Compound; Space group; System; Functional; Remark; Result
Hf5MoN8O; P31m; S substituting for N, at the defect's most favorable μ limit; ML-r²SCAN with HSE06 band edges; further charges may be stable; formation energy with Fermi level in mid gap 1.7 eV
Al2InP3; Cc; Ir at an interstitial site; an ML model of the study of a defect (r²SCAN, against HSE06's band edges); further charges may be stable; defect's formation energy in mid-gap, under the growth that favours it 3.6 eV
indium(III) phosphide; F-43m; Mg substituting for In; an ML model of the study of a defect (r²SCAN, against HSE06's band edges); further charges may be stable; defect's formation energy in mid-gap, under the growth that favours it 0.5 eV
AlCdCuTe3; Cm; Bi substituting for Te, at the defect's most favorable μ limit; ML-r²SCAN+rVV10 with HSE06 band edges; further charges may be stable; formation energy with Fermi level in mid gap 0.9 eV
Br2OSn2; C2/m; Sn vacancy, at the defect's most favorable μ limit; ML-r²SCAN with HSE06 band edges; further charges may be stable; formation energy with Fermi level in mid gap 0.9 eV
Be2GeSiP4; I-4; Ge vacancy, in the growth that favours it most; ML-r²SCAN with HSE06 band edges; further charges may be stable; formation energy with Fermi level in mid gap 2.7 eV
magnesium germanium arsenide; I-42d; N substituting for As, at the defect's most favorable μ limit; ML-r²SCAN with HSE06 band edges; further charges may be stable; formation energy with Fermi level in mid gap 1.9 eV
Cu2Rb2STe; P21/m; Mg substituting for Cu; an ML model of the study of a defect (r²SCAN, against HSE06's band edges); further charges may be stable; defect's formation energy in mid-gap, under the growth that favours it 2.1 eV
SrZnP3O2N5; P21/c; Ni on Zn's site, in the growth that favours it most; ML-r²SCAN with HSE06 band edges; further charges may be stable; formation energy with Fermi level in mid gap 0.9 eV
SSeZn2; I-42d; Sn substituting for S; an ML model of the study of a defect (r²SCAN, against HSE06's band edges); further charges may be stable; defect's formation energy in mid-gap, under the growth that favours it 2.6 eV
O4SiSn; I41md; Nb substituting for Si, at the defect's most favorable μ limit; ML-r²SCAN with HSE06 band edges; further charges may be stable; formation energy with Fermi level in mid gap 0.1 eV
GeS2Tl; Pnma; F substituting for S, at the defect's most favorable μ limit; ML-r²SCAN+rVV10 with HSE06 band edges; further charges may be stable; formation energy with Fermi level in mid gap 0.6 eV